Estimates, from a fitted model

Table. ML-estimated bandgap [eV].
OMn(CN)4: 4.42
ytterbium magnesium telluride Yb2MgTe4 (Fd-3m): 1.50
Sb2Te1.5S1.5 (R-3m): 0.58
strontium scandate: 5.49
rubidium iron selenide Rb3Fe2Se11: 1.15
Na0.48Rb1.52SnIBr5: 2.09
RbCdB3Te0.05O5.95: 3.92
CsCe0.85Nd0.15CdSe3: 2.28
cobalt nickel titanium oxide Co0.96Ni0.04TiO3: 2.27
GaAgGe3S8: 2.80
Sm3TeO7: 4.12
Li0.5Zn0.5Ge1.6Ga0.4N3: 3.36
Tl2CdSiS4: 2.51
K0.58Na0.42Cu2AsS4: 2.05
barium lutetium gallium oxide Ba3LuGa3O9: 4.65
Ba3BiF3Se3 (C2/m): 1.56
Ge0.35Ta1.65N3.03O0.12: 2.02
Lu2Nb2CuO9: 2.55
sodium chromium sulfide NaCrS3: 1.32
NdAl3(BS3)4: 3.08
K3Eu(AsO4)2: 3.06
Ge3Bi3O10.47Se0.03: 3.36
potassium calcium tantalum oxide K2CaTa2O7: 3.97
Rb2C2S5: 3.51
Zn0.99Sb0.01S: 3.63
N0.75As0.25H3: 5.21
Ge0.9Si0.1O2: 5.14
Pt(CN)2: 3.25
thallium vanadium silver sulfide Tl2VAgS4: 1.59
Ba4Tl3S8Cl: 2.18
Mn0.6Co0.4Te0.5S0.15O0.35: 0.88
NiGe2O5 (Cmcm): 3.80